According to ML-r2SCAN, Li2SrMgF6 (R3) has a spacing of the two lowest CBs of 2.53 eV.

At the ML-r2SCAN level, Y2H4O (R-3m) shows a spacing of the two lowest CBs of 0.51 eV.